Task: estimate the ML-r2SCAN+rVV10 result for GaAl₃Te₆ (P1̄).
Answer: elastic shear modulus 11 GPa